{"formula": "PbSb2B6N6Se", "sg": "P3", "xc": "ML-HSE06", "estimated E_gap [eV]": 1.0}
{"formula": "LaPdSiH", "sg": "No. 187", "case": "(11-21) surface plane", "xc": "ML-r²SCAN", "γ_surf [J/m2]": 1.1}
{"formula": "Ge2InP9", "sg": "P6/mmm", "xc": "ML-r²SCAN", "heat of formation [eV atom⁻¹]": 0.1}
{"formula": "FePd4Te5", "sg": "No. 65", "xc": "ML-r²SCAN", "estimated E_gap [eV]": 0.0}
{"formula": "TmGa2ScSe6", "sg": "No. 6", "xc": "ML-r2SCAN+U", "remark": "without LO-TO splitting", "highest Γ-point phonon frequency [1/cm]": 303}
{"formula": "ErZn12 in contact with SiGe(110)", "xc": "ML-r2SCAN with HSE06 band edges", "remark": "this method failed a lab check; 4f levels left out", "ΦBn [eV]": 0.7}
{"formula": "ThTe(100) (Pm-3m) contact on ZnO(0001)A (P6_3mc)", "xc": "ML-r2SCAN+rVV10 with HSE06 band edges", "remark": "this method failed a lab check", "ΦBn [eV]": 0.0}
{"formula": "Mg4Pd5In", "sg": "P4/mmm", "xc": "ML-r²SCAN", "heat of formation [eV atom⁻¹]": -0.7}
{"formula": "Ti6O3N6", "sg": "No. 62", "xc": "ML-GW (G0W0@r2SCAN)", "estimated E_gap [eV]": 1.4}
{"formula": "Al2O3 with a Ni3Au metal gate", "xc": "ML-r²SCAN", "remark": "a learned potential made the glass; this method failed a lab check", "WF_eff [eV]": 4.6}
{"formula": "AlSb/Al0.4375Ga0.5625As0.0625Sb0.9375 heterojunction (substrate: AlAs0.1875Sb0.8125(110))", "xc": "ML-HSE06+SOC", "remark": "this method failed a lab check", "conduction band discontinuity ΔEc (positive if higher in Al0.4375Ga0.5625As0.0625Sb0.9375) [eV]": 0.0}
{"formula": "Sr2TiO4", "sg": "No. 2", "xc": "ML-PBEsol+U", "remark": "without LO-TO splitting", "highest Γ-point phonon frequency [1/cm]": 810}